Calculated results with some random noise added

Q: What does approximate HSE06 give for Ge incorporated on the Ga sublattice paired with In incorporated on the Ga sublattice in hexagonal GaN?
A: The association energy (Fermi level in the middle of the gap, isolated defects minus complex) is 0.23 eV.

Task: estimate the approximate HSE06 result for Hf on Al's site next to La on Al's site in alpha-Al2O3 in R-3c (remark: some electrons of Hf_Al–La_Al(-2) may be the host's own; the host may rearrange around Hf_Al–La_Al(-2); some electrons of Hf_Al(-2) may be the host's own).
Answer: association energy (Hf_{Al}′′ + La_{Al}^{×} ⇌ (Hf_{Al}-La_{Al})′′, isolated defects minus complex) 0.94 eV

Task: estimate the approximate HSE06 result for W incorporated on the Hf sublattice paired with an O self-interstitial in monoclinic HfO2 in P21/c, #14 (remark: the host may rearrange around W_Hf–O_i(-3)).
Answer: association energy (W_{Hf}′ + O_{i}′′ ⇌ (W_{Hf}-O_{i})′′′, isolated defects minus complex) 0.02 eV

Task: estimate the approximate HSE06 result for F incorporated on the O sublattice paired with Si incorporated on the Hf sublattice in HfZrO4 in Pc, #7 (an ordered alloy).
Answer: association energy (F_{O}^{•} + Si_{Hf}^{×} ⇌ (F_{O}-Si_{Hf})^{•}, isolated defects minus complex) 0.57 eV

Task: estimate the approximate r2SCAN result for migration of the Y_{In}–V_{In} pair in bixbyite In2O3 in Ia-3, #206 (charge state -3).
Answer: migration barrier in all three dimensions 2.19 eV

Q: What does approximate HSE06 give for Ge incorporated on the Zr sublattice paired with a F interstitial defect in monoclinic ZrO2 (remark: Ge_Zr–F_i(+2) can rearrange into a lower defect; Ge_Zr–F_i can rearrange into a lower defect; the host may rearrange around Ge_Zr–F_i(+2))?
A: The (+2/0) charge transition level above the VBM is 1.04 eV.

Q: What does approximate HSE06 give for Sn_{i} diffusion in rhombohedral LaAlO3 in R-3c, #167 (charge state 0) (remark: r2SCAN's barrier changed by -0.60 eV from the smaller supercell to the larger, so it may not be converged in the cell's size)?
A: The migration barrier in all three dimensions is 1.69 eV.

Task: estimate the approximate HSE06 result for Ga incorporated on the Si sublattice paired with Ga incorporated on the Si sublattice in 4H-SiC.
Answer: association energy (neutral defects, isolated defects minus complex) 0.62 eV